Estimates, from a fitted model

# ML-estimated elastic constant C12 [GPa]; ML-estimated volume per atom [Å³ per atom]; ML-estimated formation enthalpy [eV/atom]
CsYbF$_4$ = 17 18.19 -3.87
Hf$_{0.6}$S$_{0.4}$ = 80 18.79 -1.35
SbBr$_5$ = 6.1 36.6 -0.47
V$_{0.93}$Ni$_{0.07}$ = 140 13.56 -0.06
Fe$_{0.13}$Ni$_{3.87}$ = 150 10.97 -0.02
V$_2$Ag$_4$TeO$_6$ = 52 14.88 -1.31
Ti0.8Cu0.2B2 = 90 8.49 -0.86
Ag$_{1.43}$Al$_{1.57}$ = 74 16.56 -0.06
Pb$_3$MnNb$_2$O$_9$ = 77 13.66 -2.16
V$_5$Li$_3$ = 49 15.32 0.12
Ti1.17Ni0.83 = 100 14.29 -0.33
Zn$_2$Ge = 47 17.98 -0.04
MnRhNi (space group Fm$\bar{3}$m) = 150 13.17 -0.24
DyInO3 (space group P63cm) = 120 13.97 -2.93